Estimates for ideal, clean interfaces

1. Nb₅Se₄(100) [I4/m] with a TaSe₃(001) [P2₁/m] overlayer: ML-estimated r2SCAN+rVV10 W_sep 1.04 J/m^2
2. MgCu₂(100) [Fd3̄m] with a PtSi(100) [Pnma] overlayer: ML-estimated r2SCAN+rVV10 W_sep 2.83 J/m^2
3. CrGeTe₃(0001) [R3̄] with a Ni₃Sn₄(001) [C2/m] overlayer: ML-estimated r2SCAN+rVV10 (remark: this method failed a lab check: work of separation) W_sep 0.61 J/m^2
4. Ru₅Si₃(100) [Pbam] with an YPt₃(111) [Pm3̄m] overlayer: ML-estimated r2SCAN+rVV10 W_sep 3.98 J/m^2
5. Rh(100) [Fm3̄m] with a W₅Si₃(110) [I4/mcm] overlayer: ML-estimated r2SCAN+rVV10 W_sep 5.36 J/m^2
6. Sr(111) coating on BaO-terminated BaSnO₃(001): ML-estimated r2SCAN+rVV10 (remark: this method failed a lab check: a work of adhesion's change between two substrates) W_sep 0.81 J/m^2
7. Si(110) [Fd3̄m] with a BaSrTi₂O₆(100) [I4mm] [perovskite (110)] overlayer: ML-estimated r2SCAN+rVV10 W_sep 1.88 J/m^2
8. GeO₂(100) [P4₂/mnm] with a Ta₅B₆(010) [Cmmm] overlayer: ML-estimated r2SCAN+rVV10 (remark: this method failed a lab check: work of separation) W_sep 1.99 J/m^2
9. Th₃N₄(0001) [R3̄m] with a MoSi₂(001) [I4/mmm] overlayer: ML-estimated r2SCAN+rVV10 (remark: this method failed a lab check: work of separation) W_sep 2.28 J/m^2
10. P63mc MoN(11-20) on P6/mmm NbB2(11-20): ML-estimated r2SCAN+rVV10 W_sep 3.5 J/m^2
11. Fm-3m ErAs(100) on F-43m SiGe(110): ML-estimated r2SCAN+rVV10 (remark: this method failed a lab check: work of separation) W_sep 1.19 J/m^2
12. TiSi₂(010) [Cmcm] with a PdTe₂(0001) [P3̄m1] overlayer: ML-estimated r2SCAN+rVV10 W_sep 1.88 J/m^2